Estimates, from a fitted model

For each compound: ML-estimated bulk modulus [GPa]; ML-estimated volume per atom [Å³/atom]
Ru₂₅Ge₉ = 261, 13.74
Ga₂GdAs₃O₁₂ = 92, 13.03
Hf₃GeO₈ = 235, 10.75
Cd₃SeO₆ = 98, 13.66
BiAsS₄ = 28.6, 23.7
Rh₃Sn = 215, 15.06
MnAsAl = 74, 16.64
cubic Ta₀.₆₂W₀.₃₈ (No. 229) = 235, 17.10
MgH = 43.4, 12.07
Sr2GdMoO6 = 130, 14.11
CoRbGe₃I₉ = 14.1, 37.5
NdNaAsO0.96F0.04 = 60, 20.1
GaHO = 27.5, 12.78
Cu₂Ti = 134, 13.34
HgN₂ = 25.9, 20.1
Cu₁.₉Zn₀.₁O = 109, 12.96
MgGa₂H₈ = 11.8, 13.66
InSc₅Se₇ = 61, 23.5
FeMoTi = 201, 14.25
F₂ = 4.01, 15.15
CaBi = 36.2, 32.3
Sb6CuPd = 67, 25.3
LiBGe₂O₆ = 87, 10.72
monoclinic Ir₃.₈₈Rh₀.₁₂B₅ (No. 12) = 292, 10.15
Y₁.₁₉In₀.₈₁O₃ = 158, 14.15
Rb5Al3O7 = 58, 17.38
Nb₀.₂W₀.₈ = 284, 16.17
HfGeSe₄ = 40.4, 23.9
N₂NbSn₂Zr₃ = 151, 16.61
Pt₅NiGd = 199, 16.40
CoGe₀.₀₉Sb₂.₉₁ = 95, 22.8
GeTe₃ = 24.5, 30.7